Estimated by a model fitted to DFT

ML-predicted HSE06 gives one Ta atom in place of a host Hf atom in the first coordination shell of W occupying one Hf site in HfO2 (space group Pca21) (remark: shallow levels aren't counted) a transition level above valence band (-1/-3) of 5.05 eV.